Within ML-r2SCAN, Ca3Al2Se6 (R-3m) is found to have an electronic contribution to the dielectric constant from r2SCAN of 4.92.

Within ML-r2SCAN, BiSc7Al24P32 (Cmm2) is found to have an electronic contribution to the dielectric constant from r2SCAN of 8.8.

KNiAsO4 (Pna21) was studied in ML-r2SCAN+U and HSE06, where its high-frequency relative permittivity equals 2.84.

Within ML-HSE06, ordered GeSiI0.5Br0.5 (P-1) is found to have a high-frequency relative permittivity of 8.0.

Within ML-HSE06, TiAsO4·H2O (C2/c) is found to have a high-frequency relative permittivity of 3.27.

ordered Cs4.5Na0.5CdRe3N9 (Cc) was studied in ML-HSE06, where its high-frequency relative permittivity equals 3.87.

CsCa(CO3)F (P-3m1) was studied in ML-HSE06, where its high-frequency relative permittivity equals 2.40.

Within ML-r2SCAN, RaSc2O4 (C2/c) is found to have a high-frequency relative permittivity of 4.10.

Within ML-HSE06, ZnGa2SnN4 (P1) is found to have a high-frequency relative permittivity of 5.78.

magnesium scandium selenide (MgSc2Se4) (Pmma) was studied in ML-HSE06, where its high-frequency relative permittivity equals 6.58.

BaCaCrF7 (P-1) was studied in ML-HSE06, where its high-frequency relative permittivity equals 2.30.

BiZn3Hf3F21 (P4212) was studied in ML-PBE0, where its high-frequency relative permittivity equals 2.19.

Within ML-HSE06, Zn(OH)2 (P212121) is found to have a high-frequency relative permittivity of 2.53.

La2HfO5 (Pnma) was studied in ML-r2SCAN and HSE06, where its high-frequency relative permittivity equals 3.86.

Within ML-r2SCAN+rVV10 and PBEsol+U, Ra2Sr4SiGe2S12 (P-1) is found to have a high-frequency relative permittivity of 5.09.

La2Y2HfCdIn2N8 (P-1) was studied in ML-r2SCAN, where its electronic contribution to the dielectric constant from r2SCAN equals 7.99.